Values estimated by a neural network

tetragonal silver copper selenide (AgCuSe) [P4/mbm, no. 127] by ML-HSE06 with spin-orbit coupling where it matters, averaged at 300 K, over all directions -> avg. m$_{h}$* at the HSE06 level 0.5 m0